Surrogate-model predictions

monoclinic HfO2 in P21/c, complex of Cd on the Hf site and In at a Hf site / estimated HSE06 / binding energy (positive if they attract) (Cd_Hf(0) + In_Hf(0) → Cd_Hf–In_Hf(0)) 0.77 eV